Estimated by a model fitted to DFT

According to surrogate r2SCAN+rVV10, Nb5N6 (0001) (P63/mcm) deposited on Bi2Te3 (0001) (R-3m) (remark: this method failed a lab check: work of separation) has a work of separation of 1.46 J/m². At the surrogate r2SCAN+rVV10 level, Y4C5 (010) (Pbam) deposited on K2Se3 (110) (Cmc21) (remark: this method failed a lab check: work of separation) shows a work of separation of 2.04 J/m². At the surrogate r2SCAN+rVV10 level, CoAl2O4 (100) (Fd-3m) deposited on AlO2H (100) (Pnma) shows a work of separation of 0.99 J/m². According to surrogate r2SCAN+rVV10, Bi3Se4 (0001) (R-3m) deposited on PtCoO2 (0001) (R-3m) has a work of separation of 3.15 J/m². At the surrogate r2SCAN+rVV10 level, TiB2 (0001) (P6/mmm) deposited on Co2Si (100) (Pnma) shows a work of separation of 5.68 J/m². At the surrogate r2SCAN+rVV10 level, the N-terminated Ta2N (−12−11) (ε-Fe2N type)/La (001) interface (remark: this method has passed no lab check, and failed one on pairs that react) shows a work of separation of 2.64 J/m². According to surrogate r2SCAN+rVV10, LaPt2 (100) (Fd-3m) deposited on CrSb (10-10) (P63/mmc) has a work of separation of 2.14 J/m². According to surrogate r2SCAN+rVV10, MoN (11-20) (P63mc) deposited on AlN (11-20) (P63mc) (remark: this method failed a lab check: work of separation) has a work of separation of 2.97 J/m². According to surrogate r2SCAN+rVV10, Co2FeAl (111) (Fm-3m) deposited on Mo2C (010) (Pbcn) has a work of separation of 5.15 J/m². According to surrogate r2SCAN+rVV10, ZrO2 (001) (P42/nmc) deposited on HfO2 (001) (Pbca) has a work of separation of 2.93 J/m². According to surrogate r2SCAN+rVV10, Pt2Si (101) (I4/mmm) deposited on HfO2 (010) (Pbca) (remark: this method failed a lab check: work of separation) has a work of separation of 1.26 J/m². At the surrogate r2SCAN+rVV10 level, I4/mmm Ca4Sb2O(001) on P4/nmm LiOH(001) shows a work of separation of 0.48 J/m².